Calculated results with some random noise added

Compound & Case & Theory & Fixed-charge binding energy (q = 0) [eV] \\
\hline
4H-SiC & phosphorus in place of one silicon atom next to an extra, interstitial hydrogen atom & approximate HSE06 & 0.3 \\